Surrogate-model predictions

Task: estimate the ML-predicted r²SCAN+rVV10 result for Fm-3m VH2(111) grown on Fm-3m CeO2(111) (remark: this method failed a lab check: work of separation).
Answer: work of separation per unit area 1.13 J m⁻²

Task: estimate the ML-predicted r²SCAN+rVV10 result for F-43m NiMnSb(100) grown on P6/mmm YSi2(11-20).
Answer: work of separation per unit area 2.74 J m⁻²